Estimates, from a fitted model

Columns: ML-estimated tensile modulus [gigapascals]; ML-estimated Debye temperature [K]; ML-estimated volume modulus [GPa]; ML-estimated formation enthalpy [eV/atom]; ML-estimated melting point [kelvin]
Nb0.23Mn0.77 212 410 145 -0.12 1680
Pt0.75Ni0.25Pb 93 173 104 -0.27 1090
Co4Nb2Hf3Si2C6 293 483 221 -0.58 2214
Ta0.3234S0.0066Fe0.45Al0.22 284 410 208 -0.29 1862
Ta0.54Co0.3Sn0.144Al0.016 229 316 198 -0.26 1858
Zr3GeC2 282 560 177 -1.0 2665
Ge0.25Si0.75C1.017Os0.015 411 929 211 -0.22 2437
Ge3P2 93 344 48.4 -0.10 888
Sc1.5Yb0.5Si2O7 206 612 164 -3.5 2104
Zn2Pd2Nd3N3 146 299 122 -1.1 1559
CeGa3 115 277 81 -0.59 1455
Er0.667Yb0.667Lu0.667Si1.97Ge0.03O7 194 479 155 -3.5 2178
Zr3Ti7O7N3 292 591 207 -2.6 2407
SrAs2W3O13 76 300 55 -2.1 1122
Pt3.28Rh0.72 196 255 267 0.02 1812
V2Fe 247 531 201 -0.12 1851